Surrogate-model predictions

At the ML-predicted HSE06 level, Lu on Hf's site next to Sn on Hf's site in HfO2 (Pca21) shows a binding energy (positive if they attract) (Lu_Hf(+1) + Sn_Hf(0) → Lu_Hf–Sn_Hf(+1)) of 0.19 eV.

According to ML-predicted HSE06, a substitutional Ta impurity at the Hf site paired with a substitutional Cu impurity at the Hf site (TaHf–CuHf) in ordered Hf0.5Zr0.5O2 (Pc, No. 7) (an ordered alloy) has a binding energy (positive if they attract) (Fermi level at the host's own trapped hole's level) of 0.13 eV.

At the surrogate HSE06 level, Br on O's site next to Hf on Al's site in alpha-Al2O3 (R-3c) shows a binding energy (positive if they attract) (between neutral defects) of 1.91 eV.

According to ML-HSE06, the As–vacancy pair moving on the O sublattice in tetragonal ZrO2 (charge state +1) has a migration barrier of 2.23 eV.

At the ML-predicted HSE06 level, P on C's site next to a vacancy of Si in 4H-SiC (P63mc) shows a binding energy (positive if they attract) (P_C(+1) + v_Si(-4) → P_C–v_Si(-3)) of 3.77 eV.